Surrogate-model predictions

The 1NN complex of substitutional Te on the C site with a single N interstitial in 3C-SiC was studied in surrogate HSE06 (remark: shallow levels aren't counted), where its E(+3/+2) − E_VBM equals 0.17 eV.

Within surrogate HSE06, a complex of Ga substituting for Se and a N atom occupying a Se site in zinc-blende ZnSe is found to have a complex binding energy with E_F at the valence band's top of 1.8 eV.

Within ML-estimated HSE06, a nearest-neighbor pair of an extra, interstitial Ni atom and an extra, interstitial H atom in zircon-type HfSiO4 is found to have a binding energy of the complex formed via H_i(+1) + Ni_i(+1) → H_i–Ni_i(+2) of -0.32 eV.

Fe substituting Zr and migrating via a Zr vacancy [0] in monoclinic ZrO2 was studied in surrogate r2SCAN, where its migration enthalpy equals 3.05 eV.

Within ML-HSE06, substitutional W on the Al site directly beside Li substituting for Al in α-Al2O3 in R-3c (remark: shallow levels aren't counted) is found to have a E_C − ε(-1/-2) of 1.96 eV.

A single Cr interstitial paired with interstitial Co at nearest-neighbour distance in α-BeO was studied in ML-HSE06, where its fixed-charge binding energy (q = +4) equals -2.03 eV.

The La-on-C substitution adjacent to the O interstitial in C in Fd-3m was studied in ML-HSE06 (remark: shallow levels aren't counted), where its ε(+2/+1) above the valence band maximum equals 0.44 eV.

Within estimated HSE06, Re on W's site next to a vacancy of W in 2H-WS2 (remark: shallow levels aren't counted) is found to have a -1/-2 transition level relative to the CBM (downward) of 0.53 eV.

Within ML-HSE06, Ge occupying one Si site in the first coordination shell of Ag at a site normally held by Si in diamond cubic Si is found to have a pair binding energy at total charge -1 of 0.11 eV.

One Ga atom in place of a host Si atom immediately neighbouring Nb substituting for Si in α-quartz SiO2 in P3221 was studied in estimated HSE06, where its binding energy (positive if they attract) (Fermi level at the conduction band's bottom) equals -0.74 eV.

Interstitially diffusing I in the +3 charge state in bixbyite In2O3 was studied in ML-r2SCAN, where its diffusion barrier equals 1.53 eV.

N on O's site next to Sr on Ce's site in fluorite CeO2 was studied in surrogate HSE06 (remark: shallow levels aren't counted), where its E(+1/0) − E_VBM equals 1.92 eV.

The O_Mg substitutional defect immediately neighbouring one B atom in place of a host Mg atom in MgO in Fm-3m was studied in ML-HSE06, where its energy released by the reaction B_Mg(+1) + O_Mg(-1) → B_Mg–O_Mg(0) equals 2.05 eV.

Within estimated HSE06, Si on As's site next to interstitial C in zinc-blende GaAs (remark: shallow levels aren't counted) is found to have a 0/-1 charge-state transition energy above the VBM of 0.64 eV.

Within ML-estimated hybrid DFT (HSE06), interstitial F next to interstitial vanadium (V, which isn't a vacancy) in anatase TiO2 in I41/amd (remark: shallow levels aren't counted) is found to have a transition level above valence band (+2/+1) of 2.7 eV.

Within ML-estimated HSE06, Fe on Ga's site next to Mo on Ga's site in beta-Ga2O3 is found to have a fixed-charge binding energy (q = +2) of 0.09 eV.